ML estimates (not first-principles results)

triclinic B14H18FN3O4 (P-1) was studied in ML-r2SCAN+rVV10 shifted to the HSE06 gap, where its photon energy at which the direct absorption coefficient reaches 10 μm⁻¹ equals 5.58 eV.

monoclinic TaI2Cl3 (C2/m) was studied in ML-r2SCAN+rVV10 shifted to the HSE06 gap, where its photon energy at which the direct absorption coefficient reaches 10 μm⁻¹ equals 2.52 eV.

monoclinic NaDy(SO4)2 (Pm) was studied in ML-r2SCAN shifted to the HSE06 gap, where its photon energy at which the direct absorption coefficient reaches 10 μm⁻¹ equals 8.25 eV.

tetragonal MgCdSi2P4 (I-4) was studied in ML-r2SCAN+rVV10 shifted to the HSE06 gap, where its photon energy at which the direct absorption coefficient reaches 10 μm⁻¹ equals 3.22 eV.

monoclinic CuSbBO5 (C2/c) was studied in ML-r2SCAN+U shifted to the HSE06 gap, where its photon energy at which the direct absorption coefficient reaches 10 μm⁻¹ equals 4.05 eV.

orthorhombic Cs2O3 (Fdd2) was studied in ML-r2SCAN shifted to the HSE06 gap, where its photon energy at which the direct absorption coefficient reaches 10 μm⁻¹ equals 3.44 eV.

Within ML-r2SCAN shifted to the HSE06 gap, SrCa2PbF8 (Pmmm) is found to have a photon energy at which the direct absorption coefficient reaches 10 μm⁻¹ of 7.11 eV.

Ag2Mg2TeO6 (C2/m) was studied in ML-r2SCAN+rVV10 shifted to the HSE06 gap, where its photon energy at which the direct absorption coefficient reaches 10 μm⁻¹ equals 4.82 eV.

rhombohedral Cs12Tl5Br7Cl7F3 (R32) was studied in ML-r2SCAN+rVV10 shifted to the HSE06 gap, where its photon energy at which the direct absorption coefficient reaches 10 μm⁻¹ equals 4.95 eV.

monoclinic In(OH)2Cl (P21/m) was studied in ML-r2SCAN+rVV10 shifted to the HSE06 gap, where its photon energy at which the direct absorption coefficient reaches 10 μm⁻¹ equals 5.79 eV.

monoclinic K5Ge2B4H8N4O10 (P21/c) was studied in ML-r2SCAN shifted to the HSE06 gap, where its photon energy at which the direct absorption coefficient reaches 10 μm⁻¹ equals 7.01 eV.

Within ML-r2SCAN+rVV10 shifted to the HSE06 gap, triclinic Tl2PuBr6 (P-1) is found to have a photon energy at which the direct absorption coefficient reaches 10 μm⁻¹ of 2.72 eV.

cubic Cs2ReCl6 (Fm-3m) was studied in ML-r2SCAN+rVV10 shifted to the HSE06 gap, where its photon energy at which the direct absorption coefficient reaches 10 μm⁻¹ equals 3.81 eV.

monoclinic La3Sc2AlO9 (P21/c) was studied in ML-r2SCAN shifted to the HSE06 gap, where its photon energy at which the direct absorption coefficient reaches 10 μm⁻¹ equals 6.33 eV.

tetragonal Na2HgSiS4 (I-4) was studied in ML-r2SCAN+rVV10 shifted to the HSE06 gap, where its photon energy at which the direct absorption coefficient reaches 10 μm⁻¹ equals 3.93 eV.

monoclinic TlLi2SiF8 (P21) was studied in ML-r2SCAN shifted to the HSE06 gap, where its photon energy at which the direct absorption coefficient reaches 10 μm⁻¹ equals 4.12 eV.

Within ML-r2SCAN+rVV10 shifted to the HSE06 gap, trigonal Sr2CdBr6 (P-3) is found to have a photon energy at which the direct absorption coefficient reaches 10 μm⁻¹ of 4.98 eV.

triclinic MgMn2(PO4)2F2 (P-1) was studied in ML-r2SCAN+U shifted to the HSE06 gap, where its photon energy at which the direct absorption coefficient reaches 10 μm⁻¹ equals 3.83 eV.

Within ML-r2SCAN shifted to the HSE06 gap, triclinic Rb2SrCr2O8 (P1) is found to have a photon energy at which the direct absorption coefficient reaches 10 μm⁻¹ of 4.57 eV.

Within ML-r2SCAN shifted to the HSE06 gap, monoclinic YCuF7 (P21) is found to have a photon energy at which the direct absorption coefficient reaches 10 μm⁻¹ of 2.62 eV.

Within ML-r2SCAN+rVV10 shifted to the HSE06 gap, rhombohedral Cs2B12I12 (R-3) is found to have a photon energy at which the direct absorption coefficient reaches 10 μm⁻¹ of 4.36 eV.

orthorhombic MgTi(PO4)2 (Pmc21) was studied in ML-r2SCAN+U shifted to the HSE06 gap, where its photon energy at which the direct absorption coefficient reaches 10 μm⁻¹ equals 4.67 eV.

trigonal SrRuMoO6 (P312) was studied in ML-r2SCAN shifted to the HSE06 gap, where its photon energy at which the direct absorption coefficient reaches 10 μm⁻¹ equals 1.95 eV.

orthorhombic AuPClF3 (Pnma) was studied in ML-r2SCAN+rVV10 shifted to the HSE06 gap, where its photon energy at which the direct absorption coefficient reaches 10 μm⁻¹ equals 4.86 eV.